Learned estimates of DFT results for real and hypothetical materials (not calculations)

Zr2Pd2Sn in P4/mbm by ML-r²SCAN → predicted bandgap 0.0 eV
ZnBi2SiS6 in P-31c by ML-r2SCAN+rVV10 → predicted bandgap 1.4 eV
Zr5In3 in P63/mcm by ML-r²SCAN → predicted bandgap 0.0 eV
Ti7V2Fe5PdS24 in Pnma by ML-r²SCAN → predicted bandgap 0.0 eV